Approximate values: calculated results with some random noise added.

In the case of the (Zr(Si)–B(Si)) defect complex in low quartz (silicon dioxide), the acceptor ionization energy (1−/0) from approximate PBE0 is about 2.3 eV.
Our approximate HSE06 hybrid DFT estimate of the (4−/2−) charge transition level above the VBM for the (La(Zr)–Ga(Hf)) defect complex in monoclinic ordered Hf0.5Zr0.5O2 (Pc, #7, compositionally ordered alloy) (remark: some electrons of Ga_Hf–La_Zr(-4) may be the host's own; the host may rearrange around Ga_Hf–La_Zr(-4)) is 4.47 eV.
In approximate HSE06 hybrid DFT, the (4+/6+) charge transition level above the VBM associated with the (v(O)–N(O)) defect complex in hexagonal lanthanum(III) oxide (remark: N_O–v_O(+6) has rearranged away from the named sites; N_O–v_O(+6) may not be converged; a level of N_O–v_O may be missing) is 1.4 eV.
Density functional theory with approximate HSE06 hybrid DFT puts the (2−/0) charge transition level above the VBM for the (Y(Zr)–P(Si)) defect complex in tetragonal zirconium orthosilicate (I4_1/amd, #141) at about 5.43 eV.
Here the (0/1+) charge transition level above the VBM for the (Cu(i)–Al(Si)) defect complex in low quartz (silicon dioxide) is given by approximate r2SCAN meta-GGA as about 1.18 eV.
For the (Cu(i)–Ba(Hf)) defect complex in monoclinic hafnium dioxide, the (0/1+) charge transition level above the VBM expected from approximate r2SCAN meta-GGA is 0.30 eV.
Within approximate HSE06 hybrid DFT, the (0/1+) charge transition level above the VBM for the (Li(i)–Au(Si)) defect complex in diamond cubic elemental silicon (Fd-3m, #227) comes to -0.1 eV.
For the (1+/3+) charge transition level above the VBM for the (v(O)–C(Al)) defect complex in sapphire (aluminium oxide) (remark: C_Al–v_O(+3) may not be converged; C_Al–v_O can rearrange into a lower defect), the approximate r2SCAN meta-GGA value is about 1.91 eV.
Approximate HSE06 hybrid DFT puts the (2−/1−) charge transition level above the VBM for the (Zr(Y)–Hf(Y)) defect complex in cubic yttrium(III) oxide (Ia-3, #206) (remark: at or just beyond a band edge in HSE06) at 5.9 eV.
Modelling the (H(i)–C(Al)) defect complex in sapphire (aluminium oxide) (remark: C_Al–H_i(-2) has rearranged away from the named sites) with approximate PBE0, one finds that the (2−/0) charge transition level above the VBM is 6.00 eV.
The approximate PBE0 data give the (1−/1+) charge transition level above the VBM for La on Hf's site next to a vacancy of O in HfSiO4 (I41/amd) as about 3.70 eV.
At the approximate r2SCAN meta-GGA level, the acceptor ionization energy (1−/0) for Ga on Hf's site next to Ti on Hf's site in HfZrO4 (Pc, an ordered alloy) is about 0.3 eV.
For the (S(N)–Hf(Al)) defect complex in w-aluminium nitride, we find the approximate r2SCAN meta-GGA (0/1+) charge transition level above the VBM to be about 4.77 eV.
According to approximate HSE06 hybrid DFT, the (2−/0) charge transition level above the VBM for the (Si(La)–Si(La)) defect complex in A-type lanthanum(III) oxide (remark: the host may rearrange around Si_La–Si_La(-2)) equals 4.8 eV.
The (0/1+) charge transition level above the VBM that approximate PBE0 assigns to Mg(In) in bixbyite indium sesquioxide (remark: the host may rearrange around Mg_In(+1)) is 0.82 eV.
The approximate r2SCAN meta-GGA (0/2+) charge transition level above the VBM for the (v(P)–Zn(Ga)) defect complex in zinc blende gallium(III) phosphide (F-43m, #216) is about -0.12 eV.
For the (F(i)–O(F)) defect complex in cubic calcium difluoride (Fm-3m, #225), the acceptor ionization energy (1−/0) expected from approximate HSE06 hybrid DFT is 3.57 eV.
Turning to the (Ti(Si)–Sc(Si)) defect complex in 4H-carborundum (P6_3mc, #186), the approximate HSE06 hybrid DFT acceptor ionization energy (1−/0) amounts to about 0.84 eV.
